V(110) on PbF2(111) (fluorite structure)
functional: ML-r2SCAN+rVV10 with HSE06 band edges
Schottky barrier to the conduction band: 2.2 eV

Ag (001) coating on LiCl (110)
functional: ML-r2SCAN+rVV10 with HSE06 band edges
Schottky barrier to the conduction band: 3.7 eV

Pd (111) coating on MgCO3 (10−14)
functional: ML-r2SCAN+rVV10 with HSE06 band edges
Schottky barrier to the conduction band: 3.3 eV

W (110) coating on NaCl (110)
functional: ML-r2SCAN+rVV10 with HSE06 band edges
Schottky barrier to the conduction band: 2.1 eV

Y(0001) on LaOCl(001) (matlockite structure)
functional: ML-r2SCAN+rVV10 with HSE06 band edges
Schottky barrier to the conduction band: 0.8 eV

Pd (111) coating on anatase-structured TiO2 (101)
functional: ML-r2SCAN+rVV10 with HSE06 band edges
Schottky barrier to the conduction band: 0.5 eV

Be (0001) coating on AlF3 (01−12)
functional: ML-r2SCAN+rVV10 with HSE06 band edges
Schottky barrier to the conduction band: 2.5 eV

Bi(0001) on Al-ended LiAlO2(101) (γ-LiAlO2 structure)
functional: ML-r2SCAN+rVV10 with HSE06 band edges
Schottky barrier to the conduction band: 3.0 eV